Estimated by a model fitted to DFT

Al2O3 in R-3c, interstitial Mn atom with charge 0, corundum by ML-estimated r2SCAN → migration enthalpy 2.38 eV
monoclinic ZrO$_{2}$ (zirconia) in P2$_{1}$/c, interstitial vanadium diffusion, monoclinic, net charge +4 by ML-estimated r2SCAN meta-GGA → migration barrier 2.17 eV